Pb26BeS27 in I4/mmm by ML-r2SCAN+rVV10 -> estimated band gap 0.61 eV